Crystal, Space group, Theory, Surface energy [J/m2]
(101)-oriented MgCdTe2 surface, "I-42d, #122", ML-DFT (r2SCAN), 0.41
(111)-oriented Ba3Ag4Al4 surface, "Cmcm, #63", ML-DFT (r2SCAN), 0.69